Surrogate-model predictions for real and hypothetical materials:

an ML model of a learned potential run on amorphous Sn20Si18Se39S23 finished: volumetric mass density = 3.73 g/cm3
ML-r2SCAN+rVV10 run on WV2Se2S4 (space group P2, #3), neutral vanadium vacancy (Vac_V), V-rich finished: E_f = 5.73 eV
ML-GW (G0W0 from r2SCAN) run on SnCa15Ge16O48 (space group Cm, #8) finished: predicted band gap = 2.67 eV
ML-r2SCAN+rVV10 run on Rb4ICl3 (space group Cmmm, #65), pair of Cl_I and I_Cl antisite defects, charge: 0 finished: swap energy ΔE_swap for two nearby atoms = -0.14 eV
ML-r2SCAN+rVV10, without spin-orbit coupling, averaged at 300 K, over all directions run on AlKSi3CS6 (space group P4/n, #85) finished: avg. mh* = 2.08 m_0
ML-r2SCAN+rVV10 run on SnAl4TbNaS9 (space group P1, #1) (remark: 4f levels left out) finished: predicted band gap = 2.98 eV
ML-r2SCAN+rVV10 run on In (101)/1L ZrNCl finished: ideal work of separation (unrelaxed) = 0.32 J/m2
an ML model of a dielectric-dependent hybrid with spin–orbit coupling run on β-Sc2O3–β-(InxGa1−x)2O3 (x = 0.125) heterointerface on a (001) β-Al1.5In0.25Ga0.25O3 substrate (remark: this method failed a lab check) finished: valence band offset (β-Sc2O3 relative to β-In0.25Ga1.75O3) = 0.03 eV
ML-r2SCAN+rVV10 run on amorphous Ga41In32Zn15Sn12 oxide (remark: a learned potential made the glass) finished: E-modulus = 112 GPa
ML-r2SCAN+rVV10 run on 2L-FeTe2 (remark: this method failed a lab check) finished: interlayer separation energy = 0.446 J/m2
ML-r2SCAN run on intermetallic VCu4Zn5(113) surface (space group P4/mmm, #123) finished: WF = 4.43 eV
ML-HSE06 run on HfTa2P (space group I-4) finished: predicted band gap = 0.00 eV
an ML model of a dielectric-dependent hybrid with spin–orbit coupling run on β-AlGaO3–β-Al0.75In0.5Ga0.75O3 heterointerface on a (−201) β-In0.25Ga1.75O3 substrate (remark: this method failed a lab check) finished: valence band offset (β-AlGaO3 relative to β-Al0.75In0.5Ga0.75O3) = -0.35 eV
ML-r2SCAN run on glassy Si0.897N0.103:H (22 at.% H, ρ = 2.368 g/cm³) (remark: a learned potential made the glass) finished: zero-frequency dielectric constant = 15.0
ML-r2SCAN+rVV10 run on MnHf4Sb2Se2S14 (space group C2/m, #12) finished: formation energy per atom = -1.07 eV per atom
ML-r2SCAN run on tantalum ruthenium carbide Ta3RuC4 (space group Immm, #71), pair of Ru_Ta and Ta_Ru antisite defects, charge: 0 finished: swap energy ΔE_swap for two nearby atoms = 0.90 eV